Neural-network predictions (not first-principles results):

We ran ML-r²SCAN+U on Cr2 O5 (Cmcm) and found that its splitting between the top valence band and the next same-spin band is 0.003 eV.